ML-hybrid DFT (HSE06) predicts that the (111) surface plane of Sr$_2$MnO$_4$ (space group No. 14) (from the bulk band edges) has an ionization energy of 5.74 eV. ML-r2SCAN+D3 gives amorphous Ge25As8Se67 (remark: a learned potential made the glass) a formation energy of -0.14 eV/atom. ML-hybrid DFT (HSE06) predicts that Li$_2$SrGe$_2$Te$_4$ (space group No. 166) has a predicted band gap of 1.89 eV. ML-r2SCAN+rVV10 gives a stack of two CuBr(OH) monolayers (remark: this method failed a lab check) a work of separation of 0.389 J/m². ML-HSE06 + SOC gives the junction between Hg$_{0.25}$Zn$_{0.75}$Se and Si$_{0.125}$Ge$_{0.875}$, coherently strained to (110)-oriented Ge (remark: this method failed a lab check) a hole barrier from the first layer into the second of -1.00 eV. ML-DFT (r2SCAN) predicts that the (10-1) surface plane of Ba$_4$Y$_8$MgNi$_3$O$_{20}$ (space group No. 2) has an ionization energy of 3.48 eV. ML-r2SCAN+rVV10 predicts that Fm-3m NaI(110) on P63/mmc WSe2(0001) (remark: this method failed a lab check) has a work of separation of 0.20 J/m². ML-r2SCAN and r2SCAN+rVV10 gives RbBaTaS$_4$ (space group No. 62) a static dielectric constant of 9.3.